Output of a DFT surrogate for possibly hypothetical materials (not simulated directly):

| Crystal | Symmetry | Method | Result |
|---|---|---|---|
| YAsO4 | I41/amd | ML-r2SCAN | high-frequency dielectric constant ε∞ (r2SCAN) 3.33 |
| Lu2(CN2)3 | Ccce | ML-HSE06 | optical permittivity ε_opt 3.75 |
| MnP₂ScSe₆ | P3̄1c | ML-r2SCAN and r2SCAN+rVV10 | optical permittivity ε_opt 7.54 |
| FeO₇P₂Sr | P2₁/c | ML-HSE06 | optical permittivity ε_opt 2.74 |